Machine-learning estimates, not calculations

wurtzite GaN, substitutional Cu on the Ga sublattice next to a Ge atom occupying a Ga site
functional: ML-HSE06
remark: shallow levels aren't counted
energy of the 0/-1 transition below the conduction band bottom: 1.86 eV

θ-Al2O3 in C2/m, N atom occupying an O site next to a Ni interstitial
functional: ML-estimated HSE06
remark: shallow levels aren't counted
depth of the +1/0 level below the CBM: 3.46 eV

4H-SiC in P63mc, Si on C's site next to a vacancy of C
functional: ML-HSE06
binding energy (positive if they attract) (Si_C(0) + v_C(-1) → Si_C–v_C(-1)): 1.37 eV

HfZrO4 in Pc, complex of interstitial Be and the Ga-on-Hf substitution at nearest-neighbour separation, an ordered alloy
functional: ML-predicted HSE06
remark: shallow levels aren't counted
+1/-1 level relative to the VBM: 4.54 eV

polar orthorhombic HfO2 in Pca21, S on O's site next to Ti on Hf's site
functional: ML-estimated HSE06
remark: shallow levels aren't counted
transition level below conduction band (+6/+4): 5.15 eV

wurtzite ZnO in P63mc, complex of the F_O substitutional defect and Si at a site normally held by Zn at nearest-neighbour separation
functional: ML-estimated HSE06
binding energy for E_F pinned at the conduction band's bottom: -1.35 eV

silicon, one K atom in an interstitial position with one Se atom in place of a host Si atom as its nearest neighbour
functional: ML-HSE06
binding energy in the neutral charge state: 0.56 eV

β-Ga2O3, Zr substituting for Ga beside C at a Ga site
functional: ML-predicted HSE06
binding energy of the complex formed via C_Ga(+1) + Zr_Ga(+1) → C_Ga–Zr_Ga(+2): 0.06 eV

crystalline InGaZnO4, with Ga and Zn ordered in rows, phosphorus at an oxygen site paired with a vacant oxygen site
functional: ML-HSE06
remark: shallow levels aren't counted
transition level above valence band (+3/+1): 1.39 eV

α-quartz SiO2, one P atom in place of a host Si atom directly beside Re at a site normally held by Si
functional: ML-estimated HSE06
remark: shallow levels aren't counted
transition level above valence band (+3/+2): 0.78 eV

C in Fd-3m, extra Fe atom between lattice sites in the first coordination shell of one Au atom in place of a host C atom
functional: ML-estimated HSE06
binding energy (attraction positive) for Au_C(-2) + Fe_i(0) → Au_C–Fe_i(-2): 3.88 eV

cubic BN, Be on B's site next to W on B's site
functional: ML-HSE06
binding energy (positive if they attract) (Fermi level at the conduction band's bottom): -0.35 eV

2H-WSe2, Cl_Se-Sc_W complex
functional: ML-HSE06
complex binding energy for total charge 0: 1.17 eV

ZB InP, nearest-neighbor pair of a Mn atom occupying an In site and B in place of one In atom
functional: estimated HSE06
remark: shallow levels aren't counted
transition level above valence band (0/-1): 0.51 eV

germanium, O occupying one Ge site and B at a site normally held by Ge on neighbouring sites
functional: ML-HSE06
remark: shallow levels aren't counted
transition level for 0/-1 relative to the VBM: 0.59 eV

bixbyite In2O3 in Ia-3, complex of a Hf_In substitution and a S_O substitution
functional: ML-estimated HSE06
remark: shallow levels aren't counted
thermodynamic charge transition level (+7/+5) from the valence band: 0.52 eV